Rough figures, taken from calculations and perturbed at random.

[approximate dielectric-dependent hybrid with spin–orbit coupling] The conduction band offset ΔEc (positive if lower in the first layer) for β-AlGa₀.₇₅In₀.₂₅O₃/β-AlGaO₃, pseudomorphic on β-Ga₂O₃(010) is about 0.63 eV.
The approximate HSE06 with spin–orbit coupling functional places the conduction band offset ΔEc (positive if lower in the first layer) for Ga₀.₂₅Al₀.₇₅N/Ga₀.₇₅Al₀.₂₅N, pseudomorphic on AlN(0001) at -0.61 eV.
[approximate HSE06 with spin–orbit coupling] The conduction band offset ΔEc (positive if lower in the first layer) for In0.875Ga0.125As/GaAs0.75Sb0.25 on InP(110) is 0.22 eV.
The table lists the approximate dielectric-dependent hybrid with spin–orbit coupling conduction band offset ΔEc (positive if lower in the first layer) for LaIn₀.₂₅Sc₀.₇₅O₃/lanthanum scandate, pseudomorphic on GdScO₃(001) (remark: this method failed a lab check: barrier for electrons) as -0.3 eV.
